Sn3Co9CrGe3 in #217 by ML-DFT (r2SCAN) → mean interband ε2 from 800 to 2500 nm 32.9